Predictions of a model fitted to DFT (not calculations):

ML-r2SCAN run on (Lu,Sc)O_x-inserted amorphous SiO2/HfO2 (inserted cations: 75% Lu, 25% Sc) (remark: a learned potential made the glass; this method failed a lab check; the HfO2 is largely crystalline) finished: V_t shift = -0.216 V
ML-r2SCAN run on amorphous SiO2/HfO2 with an oxide layer of 75% In and 25% Nb (remark: a learned potential made the glass; this method failed a lab check; the HfO2 is largely crystalline) finished: V_t shift = -0.121 V
ML-r2SCAN run on (V,Mg)O_x-inserted amorphous SiO2/HfO2 (inserted cations: 75% V, 25% Mg) (remark: a learned potential made the glass; this method failed a lab check; the HfO2 is largely crystalline) finished: V_t shift = -0.198 V
ML-r2SCAN run on (W,Zr)O_x-inserted amorphous SiO2/HfO2 (inserted cations: 50% W, 50% Zr) (remark: a learned potential made the glass; this method failed a lab check; the HfO2 is largely crystalline) finished: V_t shift = -0.150 V
ML-r2SCAN run on amorphous SiO2/HfO2 with an oxide layer of 50% V and 50% Ta (remark: a learned potential made the glass; this method failed a lab check; the HfO2 is largely crystalline) finished: V_t shift = -0.289 V
ML-r2SCAN run on (Lu,Nb)O_x-inserted amorphous SiO2/HfO2 (inserted cations: 50% Lu, 50% Nb) (remark: a learned potential made the glass; this method failed a lab check; the HfO2 is largely crystalline) finished: V_t shift = -0.066 V
ML-r2SCAN run on (Ag,Zr)O_x-inserted amorphous SiO2/HfO2 at a cation dose of 10.9×10¹⁴ cm⁻² (50% Ag, 50% Zr) (remark: a learned potential made the glass; this method failed a lab check; the HfO2 is largely crystalline) finished: V_t shift = -0.677 V
ML-r2SCAN run on (Sn,Sr)O_x-inserted amorphous SiO2/HfO2 (inserted cations: 75% Sn, 25% Sr) (remark: a learned potential made the glass; this method failed a lab check; the HfO2 is largely crystalline) finished: V_t shift = -0.348 V
ML-r2SCAN run on amorphous SiO2/HfO2 with an oxide layer of 75% B and 25% Tm (remark: a learned potential made the glass; this method failed a lab check; the HfO2 is largely crystalline) finished: V_t shift = -0.189 V
ML-r2SCAN run on (Al,Tl)O_x-inserted amorphous SiO2/HfO2 (inserted cations: 75% Al, 25% Tl) (remark: a learned potential made the glass; this method failed a lab check; the HfO2 is largely crystalline) finished: V_t shift = -0.313 V
ML-r2SCAN run on (Ca,Sm)O_x-inserted amorphous SiO2/HfO2 at a cation dose of 3.6×10¹⁴ cm⁻² (50% Ca, 50% Sm) (remark: a learned potential made the glass; this method failed a lab check; the HfO2 is largely crystalline) finished: V_t shift = -0.722 V
ML-r2SCAN run on amorphous SiO2/HfO2 with an oxide layer of 75% Sr and 25% Sn (remark: a learned potential made the glass; this method failed a lab check; the HfO2 is largely crystalline) finished: V_t shift = -0.914 V
ML-r2SCAN run on (Nb,Tl)O_x-inserted amorphous SiO2/HfO2 (inserted cations: 75% Nb, 25% Tl) (remark: a learned potential made the glass; this method failed a lab check; the HfO2 is largely crystalline) finished: V_t shift = -0.426 V
ML-r2SCAN run on amorphous SiO2/HfO2 with an oxide layer of 75% Mg and 25% In (remark: a learned potential made the glass; this method failed a lab check; the HfO2 is largely crystalline) finished: V_t shift = -0.320 V
ML-r2SCAN run on (Ag,Lu)O_x-inserted amorphous SiO2/HfO2 at a cation dose of 10.9×10¹⁴ cm⁻² (50% Ag, 50% Lu) (remark: a learned potential made the glass; this method failed a lab check; the HfO2 is largely crystalline) finished: V_t shift = -0.804 V
ML-r2SCAN run on (P,Ca)O_x-inserted amorphous SiO2/HfO2 (inserted cations: 75% P, 25% Ca) (remark: a learned potential made the glass; this method failed a lab check; the HfO2 is largely crystalline) finished: V_t shift = -0.546 V
ML-r2SCAN run on (P,U)O_x-inserted amorphous SiO2/HfO2 (inserted cations: 50% P, 50% U) (remark: a learned potential made the glass; this method failed a lab check; the HfO2 is largely crystalline) finished: V_t shift = -0.452 V
ML-r2SCAN run on amorphous SiO2/HfO2 with an oxide layer of 75% Ho and 25% Ge (remark: a learned potential made the glass; this method failed a lab check; the HfO2 is largely crystalline) finished: V_t shift = -0.285 V
ML-r2SCAN run on amorphous SiO2/HfO2 with an oxide layer of 75% C and 25% P (remark: a learned potential made the glass; this method failed a lab check; the HfO2 is largely crystalline) finished: V_t shift = -0.629 V
ML-r2SCAN run on (Rb,Mg)O_x-inserted amorphous SiO2/HfO2 (inserted cations: 75% Rb, 25% Mg) (remark: a learned potential made the glass; this method failed a lab check; the HfO2 is largely crystalline) finished: V_t shift = -1.785 V
ML-r2SCAN run on amorphous SiO2/HfO2 with an oxide layer of 75% Nb and 25% Lu (remark: a learned potential made the glass; this method failed a lab check; the HfO2 is largely crystalline) finished: V_t shift = -0.095 V
ML-r2SCAN run on (Cs,Mg)O_x-inserted amorphous SiO2/HfO2 at a cation dose of 10.9×10¹⁴ cm⁻² (50% Cs, 50% Mg) (remark: a learned potential made the glass; this method failed a lab check; the HfO2 is largely crystalline) finished: V_t shift = -1.381 V
ML-r2SCAN run on (Ta,B)O_x-inserted amorphous SiO2/HfO2 (inserted cations: 75% Ta, 25% B) (remark: a learned potential made the glass; this method failed a lab check; the HfO2 is largely crystalline) finished: V_t shift = -0.211 V
ML-r2SCAN run on amorphous SiO2/HfO2 with an oxide layer of 75% Ag and 25% Tl (remark: a learned potential made the glass; this method failed a lab check; the HfO2 is largely crystalline) finished: V_t shift = -0.967 V
ML-r2SCAN run on (Pr,Zr)O_x-inserted amorphous SiO2/HfO2 (inserted cations: 50% Pr, 50% Zr) (remark: a learned potential made the glass; this method failed a lab check; the HfO2 is largely crystalline) finished: V_t shift = -0.373 V
ML-r2SCAN run on (Nb,Sr)O_x-inserted amorphous SiO2/HfO2 at a cation dose of 10.9×10¹⁴ cm⁻² (50% Nb, 50% Sr) (remark: a learned potential made the glass; this method failed a lab check; the HfO2 is largely crystalline) finished: V_t shift = -0.678 V
ML-r2SCAN run on (Al,Mo)O_x-inserted amorphous SiO2/HfO2 (inserted cations: 50% Al, 50% Mo) (remark: a learned potential made the glass; this method failed a lab check; the HfO2 is largely crystalline) finished: V_t shift = 0.028 V
ML-r2SCAN run on (Sc,Sn)O_x-inserted amorphous SiO2/HfO2 (inserted cations: 75% Sc, 25% Sn) (remark: a learned potential made the glass; this method failed a lab check; the HfO2 is largely crystalline) finished: V_t shift = -0.148 V
ML-r2SCAN run on amorphous SiO2/HfO2 with an oxide layer of 75% Tb and 25% In (remark: a learned potential made the glass; this method failed a lab check; the HfO2 is largely crystalline) finished: V_t shift = -0.342 V
ML-r2SCAN run on (Dy,Ce)O_x-inserted amorphous SiO2/HfO2 (inserted cations: 75% Dy, 25% Ce) (remark: a learned potential made the glass; this method failed a lab check; the HfO2 is largely crystalline) finished: V_t shift = -0.437 V
ML-r2SCAN run on amorphous SiO2/HfO2 with an oxide layer of 75% Ac and 25% Gd (remark: a learned potential made the glass; this method failed a lab check; the HfO2 is largely crystalline) finished: V_t shift = -0.579 V
ML-r2SCAN run on amorphous SiO2/HfO2 with an oxide layer of 75% Sm and 25% Ba (remark: a learned potential made the glass; this method failed a lab check; the HfO2 is largely crystalline) finished: V_t shift = -0.791 V